About these data: all values are estimated by a machine-learned model of the named method and are neither calculated nor measured. Some random noise has been added.

The ML-estimated HSE06 binding energy for the nearest-neighbour pair of substitutional Sc on the Hf site and an interstitial B atom in HfO2 (P21/c) (remark: all defects neutral) is 5.2 eV.
Question: For the nearest-neighbour pair of a single P atom replacing O and Si at a site normally held by In in In2O3 (Ia-3), what is the neutral-state binding energy in ML-estimated HSE06? Answer: 1.23 eV.
The entry for Mn occupying one W site directly beside interstitial Au in bulk 2H-WS2 records the ML-estimated HSE06 neutral-state binding energy as 0.5 eV.
[ML-estimated HSE06] The pairwise binding energy for the 1NN complex of Bi occupying one Si site with interstitial Na in β-Si3N4 (remark: all defects neutral) is 1.2 eV.
When Ga occupying one Zn site adjacent to the Sc_i defect in zinc-blende ZnS (remark: all defects neutral) is treated with ML-estimated HSE06, the defect-defect binding energy is 1.6 eV.
The ML-estimated HSE06 prediction for the defect-defect binding energy of rock-salt MgO with the Co_Mg substitutional defect sitting right next to an interstitial Zn atom (remark: all defects neutral) is 3.8 eV.
